Neither calculated nor measured, every value below is a machine-learned model's estimate of what the named method would find. Some random noise has been added.

Density functional theory with ML-predicted r2SCAN puts the film-substrate work of separation (including relaxation, with the impurity remaining on the surface where it is more stable) for an overlayer of Mg(0001) on V-ended A15-type V3Si(001) with an amount of H equivalent to 0.33 ML at the buried interface (remark: not checked against measurements) at about 1.7 J/m².
For a complex of interstitial Au and a single H atom replacing O at nearest-neighbour separation in bixbyite In2O3, the defect-pair binding energy (all species neutral, positive for attraction) at the ML-predicted HSE06 level of theory is 1.3 eV.
The predicted binding energy (separated minus paired, all defects neutral) for one S atom in place of a host O atom paired with the S-on-O substitution at nearest-neighbour distance in TiO2 (P42/mnm), using ML-predicted HSE06, is about 1.38 eV.
Q: What is the ML-predicted HSE06 pair binding energy (neutral charge states, negative if unbound) for a complex of one C atom in place of a host Ge atom and Cr on a host lattice site at nearest-neighbour separation in Ge? A: 1.0 eV.
Modelling the defect in Ge (Fd-3m) made by adding an extra Ti atom between lattice sites to the vacancy-dopant cluster B3V (remark: all defects neutral) with ML-predicted HSE06, one finds that the interstitial-to-cluster binding energy is 4.82 eV.
What does ML-predicted HSE06 give for the pairwise binding energy of the Li-on-Si substitution adjacent to N on the Si sublattice in SiGe, ordered as zinc blende (the real alloy is random) (remark: all defects neutral)? 1.52 eV.
Here the relaxed adhesion energy (work per area to split the interface, minimized over which surface keeps the impurity) for Au(001) on aluminium diboride-type ScB2(10-11) with 5.7e14 Cl atoms per square centimetre where the two meet (remark: not checked against measurements) is given by ML-predicted r2SCAN as about 0.4 J/m².
Q: What is the ML-predicted r2SCAN work of separation (relaxed separated slabs minus the joined interface, per unit area, with the impurity on its preferred side) for calcium hexaboride-type YB6(111) covered first with H at 0.17 monolayer coverage and then with CuAu(101) (remark: not checked against measurements)? A: about 1.2 J/m².
Note on the B_i defect at the interface that Si(001) forms with BaGe6 (relaxed from COD 4341768) (remark: an idealized interface): segregation energy (best interface site versus semiconductor bulk, negative values favour pile-up) with ML-predicted r2SCAN is about -3.2 eV.
Based on ML-predicted r2SCAN, the segregation energy (best interface site versus semiconductor bulk, negative values favour pile-up) for Sr on Ge(111) with a single Ru interstitial at the interface (remark: an idealized interface) is estimated at about -2.48 eV.
Based on ML-predicted r2SCAN, the segregation energy (final minus initial energy as the dopant leaves the semiconductor interior for the best interface site) for the Se-on-Si substitution at the interface of PtSn2 (relaxed from COD 1539835) on Si(001) (remark: an idealized interface) is estimated at -2.0 eV.
Method: ML-predicted r2SCAN+rVV10; property: relaxed interfacial work of separation; structure: the Cu(111)/B-ended aluminium diboride-type MgB2(10-14) stack with 1.9 atoms of Ti per square nanometre between the layers (remark: this method has passed no lab check, and failed one on pairs that react); value: 2.3 J/m².
If you need the neutral-pair binding energy for one Al atom in place of a host Si atom in the first coordination shell of one Ru atom in an interstitial position in silicon, ML-predicted HSE06 gives 1.70 eV.
The ML-predicted HSE06 value of the incremental binding energy (separate cluster and interstitial minus the combined complex, all neutral) for the vacancy-centred C3V cluster in silicon with the Fe_i defect attached is 2.4 eV.
This section concerns a complex of one Cr atom in place of a host Cu atom and an interstitial Ta atom at nearest-neighbour separation in Cu2O (Pn-3m), whose neutral-pair binding energy (positive when the pair is more stable than its separate neutral parts) in ML-predicted HSE06 is about 0.9 eV.
For one P atom in place of a host Mg atom adjacent to one Bi atom in place of a host O atom in MgO (Fm-3m) (remark: all defects neutral), we find the ML-predicted HSE06 binding energy to be 5.62 eV.
For the CuZn(110)/rock salt-type TaN(001) interface after the addition of 3.5e14 atoms/cm² of H (remark: this method has passed no lab check, and failed one on pairs that react), the relaxed interfacial work of separation expected from ML-predicted r2SCAN+rVV10 is about 2.08 J/m2.
